Estimated by a model fitted to DFT

formula & case & functional & remark & thermodynamic charge transition level (+1/0) from the valence band [eV] \\
\hline
zinc-blende ZnSe & In occupying one Zn site adjacent to the Si_Se substitutional defect & estimated HSE06 & shallow levels aren't counted & 0.63 \\